Estimated by a model fitted to DFT

At the surrogate HSE06 level, C replacing an Al atom paired with a Co interstitial in sapphire (Al2O3) (remark: shallow levels aren't counted) shows a transition level above valence band (+3/+2) of 2.49 eV.